Estimates, from a fitted model

Columns: ML-estimated lattice thermal conductivity [W/mK]; ML-estimated shear modulus [GPa]; ML-estimated energy of formation [eV/atom]; ML-estimated atomic volume [Å³ per atom]; ML-estimated Debye temperature [kelvin]
SrCu0.6Ag0.4Sb = 1.9 33 -0.75 26.8 255
Ni(ZnS$_2$)$_2$ (C2/m) = 5.5 30 -0.67 17.99 323
Sr$_5$Al$_2$Bi$_6$ (Pnma) = 0.8 19 -0.79 34.3 165
SrNbTe = 3.3 30 -1.0 27.9 217
Yb9Be4Bi9 = 1.7 26 -0.68 27.4 164
CuMoBiO = 2.5 26 -0.59 16.51 184
Eu$_5$Co$_2$As$_6$ = 2.3 32 -1.0 24.4 228
InGeS$_3$ = 3.0 19 -0.61 22.4 225